Machine-learning estimates, not calculations

Within ML-r2SCAN+rVV10, a BiO₂(100)/CaTiO₃(100) junction is found to have a work of interfacial separation of 0.56 J m⁻².